Machine-learning estimates, not calculations

Crystal; Symmetry; System; Functional; Remark; Result
zircon-type ZrSiO4; -; As diffusing interstitially, -1 charge state; estimated DFT-r2SCAN; -; migration barrier 0.63 eV
β-Si3N4; #176; pair made of a P atom occupying a Si lattice site and the Be interstitial; estimated DFT-HSE06; shallow levels aren't counted; (0/1-) charge transition level above the VBM 3.75 eV
GaAs; -; pair made of an Ag atom occupying a Ga lattice site and an Al atom occupying a Ga lattice site; surrogate DFT-HSE06; shallow levels aren't counted; (1-/2-) charge transition level above the VBM 0.58 eV
MgO; -; Pt diffusing interstitially, +1 charge state; estimated DFT-r2SCAN; -; migration barrier 0.8 eV
CuAu-I ordered InGaAs2; -; pair made of a Si atom occupying a Ga lattice site and a Zn atom occupying an In lattice site, an ordered alloy; ML-estimated DFT-HSE06; -; binding energy (Si_Ga¹⁺ + Zn_In¹⁻ -> (Si_Ga–Zn_In)⁰, > 0 is attractive) 0.29 eV
zinc-blende SiGe; F-43m; C on Si's site next to interstitial Ni, an ordered alloy; ML-predicted DFT-HSE06; -; binding energy (neutral defects, > 0 is attractive) 0.2 eV
ZnSe; -; pair made of a Nb atom occupying a Zn lattice site and a Si atom occupying a Se lattice site; ML-predicted DFT-HSE06; -; binding energy (Nb_Zn¹⁺ + Si_Se⁰ -> (Nb_Zn–Si_Se)¹⁺, > 0 is attractive) 0.5 eV
wurtzite BeO; -; Ga diffusing interstitially, +1 charge state; ML-estimated DFT-HSE06; -; migration barrier 0.87 eV
4H-SiC; P63mc; Co on Si's site next to a vacancy of Si; surrogate DFT-HSE06; shallow levels aren't counted; (0/1-) charge transition level above the VBM 1.33 eV
alpha-quartz SiO2; #154; pair made of a Na atom occupying a Si lattice site and the C interstitial; estimated DFT-HSE06; -; binding energy (n-type limit, EF = Ec, > 0 is attractive) -2.82 eV
monoclinic ZrO2; #14; pair made of a Ca atom occupying a Zr lattice site and an O self-interstitial; estimated DFT-HSE06; shallow levels aren't counted; (1+/0) charge transition level above the VBM 0.84 eV
cubic Y2O3; -; pair made of a Cl atom occupying an O lattice site and the F interstitial; estimated DFT-HSE06; -; binding energy (Cl_O¹⁺ + F_i¹⁺ -> (Cl_O–F_i)²⁺, > 0 is attractive) 1.32 eV
A-La2O3; -; pair made of a C atom occupying a La lattice site and a Sc atom occupying a La lattice site; ML-predicted DFT-HSE06; shallow levels aren't counted; (4+/3+) charge transition level above the VBM 0.32 eV
AlAs; -; pair made of a Cu atom occupying an Al lattice site and the Fe interstitial; surrogate DFT-HSE06; -; binding energy (p-type limit, EF = Ev, > 0 is attractive) 0.82 eV
alpha-Al2O3; #167; pair made of a Ga atom occupying an Al lattice site and a S atom occupying an O lattice site; surrogate DFT-HSE06; shallow levels aren't counted; (4+/2+) charge transition level above the VBM 0.61 eV
ZnTe; -; Pd diffusing interstitially, +2 charge state; estimated DFT-HSE06; -; migration barrier 0.8 eV
wurtzite AlN; P63mc; P on N's site next to S on N's site; estimated DFT-HSE06; -; binding energy (n-type limit, EF = Ec, > 0 is attractive) 0.03 eV
rhombohedral LaAlO3; #167; pair made of a W atom occupying a La lattice site and an O vacancy; ML-DFT-HSE06; shallow levels aren't counted; (1+/0) charge transition level above the VBM 4.18 eV
Si; -; pair made of Pd on a lattice site and the F interstitial; estimated DFT-HSE06; -; binding energy (n-type limit, EF = Ec, > 0 is attractive) 0.65 eV
ZnO; -; pair made of a Mo atom occupying a Zn lattice site and the Cu interstitial; ML-DFT-HSE06; shallow levels aren't counted; (2+/1+) charge transition level above the VBM 2.14 eV
HfZrO4; Pc; Al on Zr's site next to interstitial Li, an ordered alloy; estimated DFT-HSE06; -; binding energy (Al_Zr⁰ + Li_i¹⁺ -> (Al_Zr–Li_i)¹⁺, > 0 is attractive) 0.56 eV
beta-Ga2O3; #12; pair made of a Cd atom occupying a Ga lattice site and a Li atom occupying a Ga lattice site; surrogate DFT-HSE06; shallow levels aren't counted; (1-/2-) charge transition level above the VBM 1.91 eV
baddeleyite-type HfO2; -; pair made of an Ag atom occupying a Hf lattice site and a W atom occupying a Hf lattice site; ML-predicted DFT-HSE06; -; binding energy (Ag_Hf³⁻ + W_Hf²⁺ -> (Ag_Hf–W_Hf)¹⁻, > 0 is attractive) 1.75 eV
HfSiO4; I41/amd; Ge on Si's site next to Ta on Hf's site; ML-predicted DFT-HSE06; -; binding energy (neutral defects, > 0 is attractive) 0.11 eV